Surrogate-model predictions

When B on Si's site next to Zr on Si's site in β-Si3N4 (P63/m) is calculated with estimated HSE06, the complex binding energy (energy cost of separating the pair) for B_Si¹⁻ + Zr_Si⁰ → (B_Si–Zr_Si)¹⁻ is 0.35 eV.
When the H interstitial next to Zr on the C site (Hᵢ–Zr_C) in 4H-SiC (P6₃mc, no. 186) is calculated with surrogate HSE06, the complex binding energy (energy cost of separating the pair) for Zr_C¹⁺ + Hᵢ¹⁻ → (Zr_C–Hᵢ)⁰ is 1.73 eV.
When P on the O site next to C on the O site (P_O–C_O) in cubic Sc₂O₃ (Ia-3, no. 206) is calculated with ML-predicted HSE06 (remark: shallow levels aren't counted), the transition level ε(7+/5+) measured from the VBM is 1 eV.
When the Co interstitial next to Mg on the Ti site (Coᵢ–Mg_Ti) in anatase (TiO₂) is calculated with ML-HSE06, the complex binding energy (energy cost of separating the pair) for Mg_Ti²⁻ + Coᵢ³⁺ → (Mg_Ti–Coᵢ)¹⁺ is 1 eV.
We ran ML-estimated HSE06 on the Cu interstitial next to Mo on the W site (Cuᵢ–Mo_W) in 2H-WS₂ (P6₃/mmc, no. 194) and found that its complex binding energy (energy cost of separating the pair) for Mo_W⁰ + Cuᵢ¹⁺ → (Mo_W–Cuᵢ)¹⁺ is -0.01 eV.
When Ga on P's site next to Ga on P's site in zinc-blende InP (F-43m) is calculated with estimated HSE06 (remark: shallow levels aren't counted), the transition level ε(1-/2-) measured from the VBM is 1.12 eV.
We ran surrogate HSE06 on Se on the O site next to F on the O site (Se_O–F_O) in A-type La₂O₃ (remark: shallow levels aren't counted) and found that its transition level ε(7+/5+) measured from the VBM is 0.55 eV.
We ran ML-HSE06 on the Fe interstitial next to Ta on the Hf site (Feᵢ–Ta_Hf) in monoclinic HfO₂ (P2₁/c, no. 14) (remark: shallow levels aren't counted) and found that its transition level ε(2+/1+) measured down from the CBM is 2.43 eV.
We ran ML-HSE06 on the N interstitial next to a F vacancy (Nᵢ–V_F) in α-CaF₂ and found that its complex binding energy (energy cost of separating the pair) for Fermi level at the conduction band minimum is 0.02 eV.
When Al on Y's site next to As on O's site in cubic Y2O3 (Ia-3) is calculated with ML-estimated HSE06 (remark: shallow levels aren't counted), the transition level ε(2+/1+) measured from the VBM is 2.23 eV.
When a Zn interstitial next to an O vacancy (Znᵢ–V_O) in monoclinic InGaZnO₄ (P2/m, no. 10) (ordered alloy structure) is calculated with ML-predicted HSE06 (remark: shallow levels aren't counted), the transition level ε(4+/2+) measured from the VBM is 1.38 eV.
When a Ge vacancy next to C on the Ge site (V_Ge–C_Ge) in alpha-quartz GeO₂ (P3₁21, no. 152) is calculated with surrogate HSE06, the complex binding energy (energy cost of separating the pair) for Fermi level in the middle of the gap is 0.97 eV.